Properties predicted by machine learning for materials that may not exist

rhombohedral Ti4Zr2Si3O18 (R3m, no. 160), missing Zr atom, optimal growth conditions for forming the defect by ML-r²SCAN with HSE06 band edges (remark: further charges may be stable) -> defect formation energy at mid-gap 4.90 eV